Estimates, from a fitted model

# ML-estimated thermal conductivity κ [W/(m K)]; ML-estimated Young's modulus [gigapascals]; ML-estimated bulk modulus [gigapascals]
Na2Cu4SbP | 11 62 52
Cu3NbO3.94Mg0.06 | 1.7 70 99
Zr1.12Ir0.98O0.009Sb0.891 | 8 185 159
Rb3Ca6P5 | 2.1 40.0 30.3
Y0.92Sc0.08VO4 | 8 139 135
Ca4ErBi3O10 | 1.3 89 67
cubic Cd0.89Hg0.11Se (F-43m) | 2.0 43.0 52
Ca0.83Pr0.17Fe2As2 | 2.3 84 70
CsSW | 1.9 33.5 25.3
Al0.5B0.5N | 47 442 255
RbGd(TeS4)2 | 0.8 29.9 23.5
CaCdO6Se2 | 1.7 65 50
monoclinic AlBr5O14 (C2) | 2.0 38.3 23.5
LiTbTe2 | 1.4 50 33.6
K3Ce3ZrSe8 | 0.9 50.0 35.7
MgSnAs2 | 5.6 60 54